Estimated by a model fitted to DFT

formula & method & remark & work of separation [J/m²] \\
\hline
Pt2Ge3(100) (Pnma) grown on Sn(110) (I41/amd) & ML-estimated r²SCAN+rVV10 & - & 2.1 \\
YSi(001) (Cmcm) grown on CoAl(110) (Pm-3m) & ML-estimated r²SCAN+rVV10 & - & 2.71 \\
Nb5Se4(100) (I4/m) grown on NbC(100) (Fm-3m) & ML-estimated r²SCAN+rVV10 & - & 0.62 \\
Fm-3m Rh(100) on Fmmm Cs2P3(001) & ML-estimated r²SCAN+rVV10 & this method failed a lab check: work of separation & 0.61 \\
P-3m1 ZrS2(0001) on Immm CsO(010) & ML-estimated r²SCAN+rVV10 & - & 0.53 \\
HfSiS(001) (P4/nmm) grown on LaBi(100) (Fm-3m) & ML-estimated r²SCAN+rVV10 & - & 0.49 \\
ScTe(10-13) (P63/mmc) grown on CoAl(100) (Pm-3m) & ML-estimated r²SCAN+rVV10 & - & 3.98 \\
Ag(100) (Fm-3m) grown on Ag2SeO4(001) (Fddd) & ML-estimated r²SCAN+rVV10 & this method failed a lab check: work of separation & 1.22 \\
V3Si(110) (Pm-3n) grown on ZrIr3(100) (Pm-3m) & ML-estimated r²SCAN+rVV10 & - & 6.3 \\
NbN(100) (Fm-3m) grown on Nb3Sn(110) (Pm-3n) & ML-estimated r²SCAN+rVV10 & - & 3.51 \\
Y3Ge5(001) (Fdd2) grown on NbIr3(100) (Pm-3m) & ML-estimated r²SCAN+rVV10 & - & 5.23 \\
F-43m YNiSb(100) on F-43m ZnTe(110) & ML-estimated r²SCAN+rVV10 & - & 0.94 \\
Cu6Sn5(001) (C2/c) grown on Zr3O(10-11) (R-3c) & ML-estimated r²SCAN+rVV10 & - & 2.91 \\
TiRu(100) (Pm-3m) grown on Nb3Pt(111) (Pm-3n) & ML-estimated r²SCAN+rVV10 & - & 4.75 \\
WC(10-10) (P-6m2) grown on PtSi(011) (Pnma) & ML-estimated r²SCAN+rVV10 & - & 2.61 \\
P63/mmc AuSn(0001) on P4/mmm FePt(001) & ML-estimated r²SCAN+rVV10 & - & 3.45 \\
Sb2TeSe2(0001) (R3m) grown on NaScO2(0001) (R-3m) & ML-estimated r²SCAN+rVV10 & - & 0.38 \\
ScNiSb(110) (F-43m) grown on AgAlTe2(110) (I-42d) & ML-estimated r²SCAN+rVV10 & - & 1.59 \\
Os(10-10) (P63/mmc) grown on NdSe2(100) (P21/c) & ML-estimated r²SCAN+rVV10 & this method failed a lab check: work of separation & 2.3 \\
Al(001) on top of CaO(001) (rock salt structure) & ML-estimated r²SCAN+rVV10 & this method failed a lab check: a work of adhesion's change between two substrates & 0.8 \\
Pn-3m SiC2N4(111) on Pnma BaCl2(001) & ML-estimated r²SCAN+rVV10 & - & 0.81 \\
Ge(110) (Fd-3m) grown on CdTe(110) (F-43m) & ML-estimated r²SCAN+rVV10 & - & 0.87 \\
Nb3S4(10-10) (P63/m) grown on ZrTe3(10-1) (P21/m) & ML-estimated r²SCAN+rVV10 & - & 1.22 \\
BaNb7O9(001) (P4/mmm) grown on PbZrO3(001) (Pbam) & ML-estimated r²SCAN+rVV10 & this method failed a lab check: work of separation & 2.57 \\
Ibam Ba2ZnAs2(110) on Cmc21 Rb2Se3(110) & ML-estimated r²SCAN+rVV10 & - & 0.58 \\
LaRh(010) (Cmcm) grown on Ta2B(001) (I4/mcm) & ML-estimated r²SCAN+rVV10 & - & 3.07 \\
P42/mnm TaO2(110) on Cmc21 SrBi2Ta2O9(110) & ML-estimated r²SCAN+rVV10 & this method failed a lab check: work of separation & 1.05 \\
Pd(111) on top of Pd-ended PdCoO2(0001) (delafossite structure) & ML-estimated r²SCAN+rVV10 & this method has passed no lab check, and failed one on pairs that react & 4.03 \\
YAg(110) (Pm-3m) grown on IrO2(100) (P42/mnm) & ML-estimated r²SCAN+rVV10 & - & 4.51 \\
Fm-3m ScSb(100) on Fm-3m InTe(100) & ML-estimated r²SCAN+rVV10 & - & 0.56 \\
W(110) on top of Si-ended W5Si3(110) (W5Si3 structure) & ML-estimated r²SCAN+rVV10 & this method has passed no lab check, and failed one on pairs that react & 4.23 \\
I-4 Ni3P(110) on P42/mnm RuO2(110) & ML-estimated r²SCAN+rVV10 & - & 1.65 \\